a-Ge17As57Se26
functional: ML-r²SCAN+rVV10
remark: a learned potential made the glass
formation energy per atom: 0.0 eV per atom

Tm2CaS4 (Pnma)
functional: ML-DFT (r2SCAN)
static relative permittivity: 15

amorphous Fe46Hf34B20
functional: ML-DFT (r2SCAN)
remark: a learned potential made the glass; the modulus is about 15% above a fully relaxed glass's
Young's modulus: 134 GPa

Nb4Ca5O15 (P-3m1)
functional: ML-r²SCANh
remark: without LO-TO splitting
highest Γ-point phonon frequency: 900 cm-1

SrRhSb2 (Immm), (015) surface
functional: ML-DFT (r2SCAN)
work function Φ: 3.7 eV

InV3O9 (C2/c)
functional: ML-hybrid DFT (HSE06)
estimated band gap: 4.2 eV

β-(AlxIn1−x)2O3 (x = 0.75)/β-(InxGa1−x)2O3 (x = 0.25) heterojunction, pseudomorphic on β-Al0.25In0.5Ga1.25O3(−201)
functional: an ML model of a dielectric-dependent hybrid with spin–orbit coupling
remark: this method failed a lab check
electron barrier from β-Al1.5In0.5O3 into β-In0.5Ga1.5O3: -1.1 eV

Y2In on GaN(0001)
functional: ML-DFT (r2SCAN)
interfacial energy σ: -0.3 J m⁻²